The following values are all machine-learning estimates of the named functional's results, rather than calculations or measurements. Some random noise has been added.

At the ML-estimated r2SCAN+rVV10 level, the relaxed film-substrate work of separation for the Cd(0001)/V-terminated cubic perovskite-type SrVO₃(001) boundary decorated with Cl at 13.0 atoms per nm² (remark: this method has passed no lab check, and failed one on pairs that react) is 1.3 J/m^2.
For rock salt-type MgO(110) coated with Rh(111), with 1.0e15 atoms/cm² of F at the boundary (remark: not checked against measurements), the ML-estimated DFT-r2SCAN interfacial work of separation is 1.91 J/m^2.
Modelling TiN(001) on ZrO₂(210) (polar orthorhombic hafnia type) with O at 0.38 monolayer coverage between them (remark: not checked against measurements) with ML-estimated DFT-r2SCAN, one finds that the impurity-modified work of separation is 0.94 J/m^2.
In the ML-estimated DFT-r2SCAN description of Sn(100) on Hf-terminated orthorhombic perovskite-type SrHfO₃(101) with 3.0 N atoms per square nanometre where the two meet (remark: not checked against measurements), the relaxed separation work is 0.5 J/m^2.
With the ML-estimated r2SCAN+rVV10 functional, the relaxed film-substrate work of separation for the interface between Zn(0001) and TiO₂(110) (rutile type) containing an amount of S equivalent to 0.69 ML (remark: this method failed a lab check: a work of adhesion's change between two substrates) works out to 0.83 J/m^2.
Note on TiN(001) on TiSi₂(111) (C49 type) with an amount of Al equivalent to 0.29 ML trapped beneath the film (remark: not checked against measurements): separation energy per unit area (after relaxation, impurity kept on the side that minimizes the energy) with ML-estimated DFT-r2SCAN is 1.0 J/m^2.
ML-estimated DFT-r2SCAN interfacial work of separation (both surfaces relaxed, impurity retained by the one that binds it more strongly) for the Au(111)/rock salt-type BaO(001) junction incorporating O impurities at 4.7e14 cm⁻² (remark: not checked against measurements): 0.4 J/m^2.
If ML-estimated DFT-r2SCAN is used for a layer of Ir(111) on a substrate of Pt-terminated delafossite-type PtCoO₂(0001) with an amount of P equivalent to 0.43 ML sandwiched between them (remark: not checked against measurements), the resulting work of separation is 2.8 J/m^2.
For the interfacial work of separation (both surfaces relaxed, impurity retained by the one that binds it more strongly) of La(001)/B-terminated aluminium diboride-type TiB₂(0001) with 8.4e14 atoms/cm² of Al between film and substrate (remark: this method has passed no lab check, and failed one on pairs that react), ML-estimated r2SCAN+rVV10 yields about 4.1 J/m^2.
For Pb(111)/B-terminated aluminium diboride-type ZrB₂(0001) with O at a coverage of 1.14 ML between film and substrate (remark: not checked against measurements), the interfacial work of separation (both surfaces relaxed, impurity retained by the one that binds it more strongly) expected from ML-estimated DFT-r2SCAN is about 0.2 J/m^2.
